Estimated by a model fitted to DFT

We ran ML-estimated r2SCAN+rVV10 on Pbcn W2C(010) on Cmc21 Al4CO4(110) (remark: this method failed a lab check: work of separation) and found that its separation work is 2.02 J/m².